{"compound": "Ba2BrH3", "space_group": "P-3m1", "method": "ML-DFT-r2SCAN", "vib. free energy (200 K) [meV per atom]": 53.9}